KTe3O6F (space group R-3) (absolute temperature 300 K) was studied in ML-r2SCAN, where its lattice thermal conductivity κl in the absence of isotopic disorder equals 1.1 W/(m·K).
Within ML-r2SCAN, W3Ir/HfO2 (remark: a learned potential made the glass) is found to have an unrelaxed W_sep of 3.0 J/m^2.
Na_i diffusion in Na3Pr2YO6 (space group C2/c) (ion charge: 2, path: the easiest) was studied in ML-r2SCAN on a learned potential's paths, where its activation energy for migration equals 0.5 eV.
Within ML-r2SCAN, the (0001) surface plane of CuGa35N36 (space group P3m1) is found to have a surface formation energy of 1.9 J/m^2.
Within ML-r2SCAN+rVV10, bilayer NbO2I (remark: this method failed a lab check) is found to have an interfacial work of separation of 0.27 J/m^2.
Within ML-r2SCAN, the (1 0 1) surface plane of CrCo4Ge6 (space group I-42m) is found to have a work function φ of 4.6 eV.
Within ML-r2SCAN, RhTi/Al2O3, with 7 interfacial O atoms per nm² (remark: a learned potential made the glass; this method failed a lab check) is found to have a metal gate effective work function of 4.6 eV.
Within ML-r2SCAN+rVV10, RuAl(110) on WO2(100) (tugarinovite structure) (remark: this method failed a lab check) is found to have an ideal work of separation (W_sep) of 2.2 J/m^2.
Lu3NbO7 (space group C222_1) was studied in ML-r2SCAN (remark: without LO-TO splitting), where its highest-frequency Γ mode without LO–TO splitting equals 883 cm^-1.
Within an ML model of a dielectric-dependent hybrid + SOC, a LaAl0.5Sc0.5O3/NaTa0.5Nb0.5O3 heterostructure, (001) orientation, at the in-plane lattice constant of La0.5Bi0.5Al0.5Sc0.5O3 (remark: this method failed a lab check) is found to have a conduction band lineup (NaTa0.5Nb0.5O3 measured from LaAl0.5Sc0.5O3) of -2.6 eV.
Within ML-r2SCAN, amorphous La0.77Sr0.23O1.38 (remark: a learned potential made the glass) is found to have a static relative permittivity εr of 23.
FrKSnF6 (space group P312) was studied in ML-r2SCAN, where its estimated E_gap equals 6.3 eV.
The (1 0 0) surface plane of Co5Au4 (space group I4/m) was studied in ML-r2SCAN, where its surface formation energy equals 1.3 J/m^2.
the Ga (010)/1L-SnS junction was studied in ML-r2SCAN+rVV10 with HSE06 band edges (remark: this method failed a lab check), where its electron barrier height equals 0.9 eV.
Ba3TaB3O10 (space group P-3) was studied in ML-r2SCAN (remark: without LO-TO splitting), where its highest-frequency Γ mode without LO–TO splitting equals 1333 cm^-1.
Mg2ZrScGa (space group P3) was studied in ML-r2SCAN, where its bulk elastic modulus equals 65 GPa.